# Surrogate-model predictions for real and hypothetical materials (not calculations)

ML-DFT-r2SCAN predicts that SrCaV4O12 (C2/c) has an estimated bandgap volume deformation potential αV of -0.45 eV.
ML-r2SCAN+rVV10 predicts that orthorhombic K2ZnS2 (Ibam, #72) has an estimated bandgap volume deformation potential αV of -4.07 eV.
ML-DFT-r2SCAN predicts that monoclinic Cs3NaRe2N6 (Pm, #6) has an estimated bandgap volume deformation potential αV of -0.93 eV.
ML-DFT-r2SCAN predicts that Bi8O13 (P1) has an estimated bandgap volume deformation potential αV of 1.13 eV.
ML-DFT-r2SCAN gives monoclinic PbAgSnS3 (P21/c, #14) an estimated bandgap volume deformation potential αV of 1.80 eV.
ML-DFT-r2SCAN gives monoclinic Li2GeF6 (P21, #4) an estimated bandgap volume deformation potential αV of -2.84 eV.
ML-r2SCAN+rVV10 gives C20H20MgSe2O8 (P-1) an estimated bandgap volume deformation potential αV of 1.26 eV.
ML-r2SCAN+rVV10 gives C14H26Cu2Br4O10 (P-1) an estimated bandgap volume deformation potential αV of 0.29 eV.
ML-r2SCAN+rVV10 predicts that orthorhombic Y4Bi2Te9 (Pnma, #62) has an estimated bandgap volume deformation potential αV of 1.24 eV.
ML-r2SCAN+rVV10 gives C12H10ZnN2O6 (C2/c) an estimated bandgap volume deformation potential αV of 1.08 eV.
ML-r2SCAN+rVV10 predicts that triclinic C14H14CoN2S8 (P-1, #2) has an estimated bandgap volume deformation potential αV of 0.27 eV.
ML-DFT-r2SCAN predicts that monoclinic NaSr2SiO4F (P21/m, #11) has an estimated bandgap volume deformation potential αV of -7.47 eV.
ML-DFT-r2SCAN gives orthorhombic Ca3Ga2N4 (Pnna, #52) an estimated bandgap volume deformation potential αV of -5.06 eV.
ML-r2SCAN+U predicts that triclinic AuInF6 (P-1, #2) has an estimated bandgap volume deformation potential αV of -0.38 eV.
ML-DFT-r2SCAN gives K3Na3Li2O4 (P21) an estimated bandgap volume deformation potential αV of -5.04 eV.
ML-r2SCAN+rVV10 predicts that triclinic Ba2HfGe6Te6Se4 (P1, #1) has an estimated bandgap volume deformation potential αV of 1.86 eV.